Approximate values from a learned model for known or invented materials (not calculations)

With ML-DFT (r2SCAN), we obtain for the (110) surface of La4RhSe3 (Cmcm) a surface energy of 0.7 J/m2.
With ML-r2SCAN+rVV10, we obtain for triclinic C4H8SnN2O8S (P-1, no. 2) a hole effective mass m_p* of 9 m_0.
Calculations on amorphous Sb34S66 with ML-r2SCAN+D3 (remark: a learned potential made the glass) yield a predicted E_g excluding tail states of 1.5 eV.
With an ML model of a learned potential, we obtain for amorphous Ta52Sb48 oxide a mass density ρ_m of 5.5 g/cm^3.